# Properties predicted by machine learning for real and hypothetical materials (not simulated directly)

ML-DFT-HSE06 gives GaAcLaN3 [C2/c] a predicted energy band gap of 2.63 eV. ML-DFT-HSE06 gives Cs2GeF4 [I4/mmm] a predicted energy band gap of 3.66 eV. ML-DD-r2SCANH with spin-orbit coupling predicts that CdCa3Te4 [P-43m] has a predicted energy band gap of 3.52 eV. ML-DFT-HSE06 predicts that Fe4Mg2O9 [P-1] has a predicted energy band gap of 1.54 eV. ML-DD-r2SCANH with spin-orbit coupling gives PdLiNaS2 [Cmc2_1] a predicted energy band gap of 2.08 eV. ML-DFT-HSE06 gives TaMnNiO6 [I-4] a predicted energy band gap of 1.28 eV. ML-evGW0 predicts that Ba2PF [P2_1/c] has a predicted energy band gap of 2.30 eV. ML-DFT-HSE06 gives CsPO2NH [R-3] a predicted energy band gap of 6.74 eV. ML-DFT-HSE06 gives Sn2TlKSe4 [P2/m] a predicted energy band gap of 0.00 eV. ML-DFT-HSE06 predicts that AgCo2As3O10 [P4_1] has a predicted energy band gap of 3.05 eV. ML-DFT-HSE06 predicts that CoTeSI3 [Fm-3m] has a predicted energy band gap of 1.04 eV. ML-DFT-HSE06 gives Re4InC14O14I3 [P-1] a predicted energy band gap of 2.79 eV. ML-DFT-HSE06 gives PaGaC2 [P3m1] a predicted energy band gap of 1.43 eV. ML-G0W0 with spin-orbit coupling predicts that Na5Cr2SiSb3S12 [C2/m] has a predicted energy band gap of 2.31 eV. ML-DFT-HSE06 predicts that GaAs3O9 [Cc] has a predicted energy band gap of 4.71 eV. ML-DFT-HSE06 gives NpTl5S4 [C2/m] a predicted energy band gap of 0.40 eV.